Surrogate-model predictions for materials that may not exist (not simulated directly):

[ML-r²SCAN] Al2AsP(1 1 0) slab (P-4m2): surface energy = 1.0 J/m²